A fitted model's guesses for known or invented materials:

ML-r2SCAN predicts that the (101) face of tetragonal Sr₃RhO₇ [P4/mbm] has a workfunction of 5.16 eV. ML-PBEsol gives hexagonal YPd₂Zn [P6₃/mmc] a shear modulus G of 38.7 GPa. ML-r2SCAN and r2SCAN+rVV10 gives orthorhombic Rb₆CdSb₄Se₆ [Pnc2] a static dielectric constant ε0 of 8.7. ML-r2SCAN predicts that orthorhombic CsAl₁₁O₁₇ [Ama2] has an effective mass of a hole (m*h) of 8.5 m_e. ML-r2SCAN with HSE06 band edges predicts that YAu on AlGaN2(10-10) (remark: this method failed a lab check) has an n-SBH of 1.77 eV. ML-r2SCAN+rVV10 predicts that the (100) face of monoclinic MgC₄H₂O₄·2H₂O [P2₁/c] has a valence band maximum below the vacuum level of 6.54 eV. ML-r2SCAN+U gives ZnWIrO6 [P-31c] a plasma frequency of 1.12 eV. ML-HSE06 gives triclinic MgCO₃·5H₂O [P1] an estimated energy gap of 6.62 eV.